| Crystal | Space group | System | Method | Remark | Result |
|---|---|---|---|---|---|
| Ca2 Co1 Mn1 O6 | P-1, no. 2 | - | ML-HSE06 | - | energy by which FM order is favored over the best competing order -3 meV per magnetic atom |
| Ca4 N4 Si1 | P2_1/c, no. 14 | boron on the silicon site (BSi), at the allowed chemical potentials that minimize its formation energy | ML-r²SCAN with HSE06 band edges | further charges may be stable | E_form at the VBM (q = 0) 1.8 eV |